amorphous SiO2/HfO2 with an oxide layer of 50% Tc and 50% Ti
functional: ML-DFT (r2SCAN)
remark: a learned potential made the glass; this method failed a lab check; the HfO2 is largely crystalline
threshold shift: -0.215 V